## In2NiF6 (space group No. 69)
ML-HSE06 results
electronic permittivity: 2.73

## Li2Th2N8·2H2O (space group No. 2)
ML-HSE06 results
electronic permittivity: 3.59